Zn6CuGa5 (Cmmm), (001) surface by ML-r2SCAN => work function φ 4.31 eV
C2 Mg6 N1 Ta6 (Pmn2_1) by ML-r2SCAN+rVV10 => estimated electronic band gap 0.00 eV
Hg2 Na2 P4 Th1 (P2_1) by ML-r2SCAN => static dielectric constant κ 19.5
S3 Si1 Sn1 (P2_1/c), neutral sulfur vacancy, S-rich conditions by ML-r2SCAN => formation enthalpy 2.31 eV
As1 O4 Pa1 (Pna2_1) by ML-r2SCAN => conduction-band effective mass 25.8 m₀
Ga4 S3 Si2 Te12 (I-42d), at 300 kelvin by ML-r2SCAN+rVV10 => isotopically pure κph 1.06 W m-1 K-1
Mg2 Pd9 Sb1 (P4/mmm) by ML-r2SCAN => estimated electronic band gap 0.00 eV
Al0.9375In0.0625As–Ga0.125In0.875As heterointerface on GaAs(001) by ML-HSE06+SOC (remark: this method failed a lab check) => VBM of In0.0625Al0.9375As relative to In0.875Ga0.125As -0.77 eV
β-Ga1.75In0.25O3–β-AlGa0.75In0.25O3 heterointerface on β-Al1.25Ga0.75O3(010) by an ML model of a dielectric-dependent hybrid+SOC (remark: this method failed a lab check) => CBM of β-AlIn0.25Ga0.75O3 relative to β-In0.25Ga1.75O3 0.92 eV
melt-quenched amorphous Zn0.45Mg0.35Hf0.15Al0.05O1.175 by ML-r2SCAN+rVV10 (remark: a learned potential made the glass) => Young modulus 113 GPa
PbHf0.25Sn0.75O3/Ba0.5Sr0.5ZrO3 on Sr0.5Pb0.5Hf0.75Ti0.25O3(001) by an ML model of a dielectric-dependent hybrid+SOC (remark: this method failed a lab check) => VBM of PbHf0.25Sn0.75O3 relative to Ba0.5Sr0.5ZrO3 0.99 eV
Y4Ti4Se4O3 (P2/m) by ML-r2SCAN => G 59 GPa
In1 O6 Sc3 (C2/m), at 300 kelvin by ML-r2SCAN => isotopically pure κph 9.7 W m-1 K-1
Ge1 La1 Ni1 (P-62m), (11-21) surface plane by ML-RPBE => DFT (RPBE) adsorption energy for H* -0.64 eV
Mn4 O10 W1 (P4_2/mnm) by ML-r2SCAN+U => G 95 GPa
Ga1 La1 Ti2 (R-3m), (0001) surface plane by ML-RPBE => DFT (RPBE) adsorption energy for H* -0.76 eV
LaPd3 (100)/Nd2O2Se (0001) contact by ML-r2SCAN+rVV10 with HSE06 band edges (remark: this method failed a lab check; 4f levels left out) => electron Schottky barrier 1.52 eV
Bi1 La7 O4 Se8 (P1) by ML-r2SCAN => optical permittivity ε_opt 7.30
cubic CuI (110) on a trigonal La2O3 (0001) substrate, lattice match 2 by ML-r2SCAN+rVV10 (remark: this method failed a lab check) => work of separation W_sep 0.44 J m-2
Si0.125Ge0.875/Si0.65625Ge0.34375 on Si0.375Ge0.625(001) by ML-HSE06+SOC (remark: this method failed a lab check) => CBM of Si0.65625Ge0.34375 relative to Si0.125Ge0.875 -0.43 eV
Ce3HgSe (Pm-3m), (310) surface by ML-r2SCAN+rVV10 => work function φ 2.93 eV
Sr2LaSn6Rh3 (P63mc), (10-10) surface by ML-r2SCAN => γ_surf 0.84 J m-2
Gd1 K3 P2 (Ibam) by ML-r2SCAN+rVV10 => valence-band hole effective mass 1.42 m₀
Mg3CTe (Pm-3m) by ML-HSE06 => formation energy from the elements -0.25 eV/atom